Properties predicted by machine learning for known or invented materials (not simulated directly)

Calculations on ScCrWO₆ (space group P3̄1c) with ML-r2SCAN+U yield a predicted slope of E_g versus the natural logarithm of volume of 1.5 eV.